Machine-learning estimates, not calculations

zircon-type ZrSiO4 in I41/amd, tetragonal, N–vacancy pair moving on the O sublattice, 3+ charge state by estimated DFT-HSE06 -> migration barrier 2.26 eV
rutile GeO2 in P42/mnm, As on Ge's site next to Be on Ge's site by estimated DFT-HSE06 -> binding energy E_b for neutral pair from neutral constituents (energy cost of separating the pair) 3.58 eV
monoclinic ordered Hf0.5Zr0.5O2 in Pc, monoclinic, Te-Ta pair (Te(O)–Ta(Hf)), ordered mixed crystal by estimated DFT-HSE06 -> binding energy E_b for Fermi level at the host's own trapped hole's level (energy cost of separating the pair) -0.77 eV
zinc-blende GaAs, H-Li pair (H(i)–Li(Ga)) by estimated DFT-HSE06 -> binding energy E_b for Fermi level at the conduction band minimum (energy cost of separating the pair) 0.47 eV